Estimates from a network trained on simulations for real and hypothetical materials (not simulated directly)

Calculations on trigonal Rb$_2$Zn$_3$In$_6$Te$_{13}$(01$\bar{1}$2) surface [#147] with an ML model of the study of adsorption in HSE06 (starting from r²SCAN+rVV10's structures) yield an energy of oxygen adsorption with the Heyd–Scuseria–Ernzerhof (HSE06) functional of 1.60 eV.